{"formula": "Ca₄Mg₄Sn₃Ge", "sg": "P6₃mc, hexagonal", "case": "V_Ca[0], Ca-rich", "xc": "ML-DFT (r2SCAN)", "formation enthalpy [eV]": 2.32}
{"formula": "Hf₅ZrN₃", "sg": "C2/m, monoclinic", "case": "V_N[0], N-rich", "xc": "ML-DFT (r2SCAN)", "formation enthalpy [eV]": 4.08}
{"formula": "Na2TiN2", "sg": "P-3m1", "case": "neutral N vacancy, N-rich", "xc": "ML-r2SCAN+D4", "formation enthalpy [eV]": 2.21}
{"formula": "MgZnSe₂", "sg": "P3m1, trigonal", "case": "V_Se[0], Se-rich", "xc": "ML-r2SCAN+rVV10", "formation enthalpy [eV]": 3.94}
{"formula": "Sc₅Mg₄", "sg": "I4/mmm, tetragonal", "case": "V_Mg[0], Mg-rich", "xc": "ML-DFT (r2SCAN)", "formation enthalpy [eV]": 1.42}
{"formula": "La3GaO6", "sg": "R-3", "case": "neutral O vacancy, O-rich", "xc": "ML-DFT (r2SCAN)", "formation enthalpy [eV]": 5.75}
{"formula": "K₃Cu₈S₆", "sg": "C2/m, monoclinic", "case": "V_Cu[0], Cu-rich", "xc": "ML-DFT (r2SCAN)", "formation enthalpy [eV]": 0.04}
{"formula": "OTiN₂", "sg": "R-3m, rhombohedral", "case": "V_O[0], O-rich", "xc": "ML-DFT (r2SCAN)", "formation enthalpy [eV]": 3.88}
{"formula": "Sr₂CaAl₂P₄", "sg": "C2/m, monoclinic", "case": "V_Ca[0], Ca-rich", "xc": "ML-r2SCAN+rVV10", "formation enthalpy [eV]": 5.04}
{"formula": "Cs₃TaO₄", "sg": "Pnma, orthorhombic", "case": "V_O[0], O-rich", "xc": "ML-DFT-PBEsol", "formation enthalpy [eV]": 5.48}
{"formula": "Na₇Cr₄O₁₆", "sg": "R-3m, rhombohedral", "case": "V_Na[0], Na-rich", "xc": "ML-DFT (r2SCAN)", "formation enthalpy [eV]": 4.40}
{"formula": "SrY₃Si₄", "sg": "P-1, triclinic", "case": "V_Si[0], Si-rich", "xc": "ML-DFT (r2SCAN)", "formation enthalpy [eV]": 2.15}
{"formula": "BaRhAgH₆", "sg": "F-43m, cubic", "case": "V_H[0], H-rich", "xc": "ML-DFT (r2SCAN)", "formation enthalpy [eV]": 0.87}
{"formula": "ZnSc₆S₅", "sg": "Amm2, orthorhombic", "case": "V_Zn[0], Zn-rich", "xc": "ML-DFT (r2SCAN)", "formation enthalpy [eV]": 1.06}
{"formula": "Sr5(PO4)3F", "sg": "P63/m", "case": "neutral Sr vacancy, Sr-rich", "xc": "ML-DFT (r2SCAN)", "formation enthalpy [eV]": 11.33}
{"formula": "CeNiZr₃P₆", "sg": "P2₁/m, monoclinic", "case": "V_P[0], P-rich", "xc": "ML-DFT (r2SCAN)", "formation enthalpy [eV]": 1.40}